{"formula": "Cs2K3NiAs2", "sg": "P63/mmc", "xc": "ML-r²SCAN+rVV10", "predicted electronic band gap [eV]": 0.0}
{"formula": "SrMgZn2O4", "sg": "C2", "case": "(100) surface, from the bulk band edges", "xc": "ML-HSE", "ionisation energy [eV]": 6.1}
{"formula": "SnSi₂O₆", "sg": "C2/c, No. 15", "case": "(001)-oriented surface, from the bulk band edges", "xc": "ML-r²SCAN", "ionisation energy [eV]": 8.5}
{"formula": "R-3m B(01-12) on I4/mmm BaO2(001)", "xc": "ML-r²SCAN+rVV10 with HSE06 band edges", "band offset VBM(B) − VBM(BaO₂) [eV]": 1.2}
{"formula": "Zr", "sg": "Im3̄m, No. 229", "case": "isolated Pd impurity", "xc": "ML-r²SCAN", "solution energy relative to the elemental solute [eV]": -0.9}
{"formula": "Y4AsS3", "sg": "I4/mmm", "xc": "ML-r²SCAN+rVV10", "bulk modulus B0 [GPa]": 97}
{"formula": "Be/InP(110) contact", "xc": "ML-r²SCAN", "interfacial energy per unit area (γ_int) [J m-2]": 1.6}
{"formula": "melilite-type Be₂Er₂GeO₇", "case": "(110)-oriented surface, from the bulk band edges", "xc": "ML-HSE", "remark": "4f levels left out", "ionisation energy [eV]": 7.5}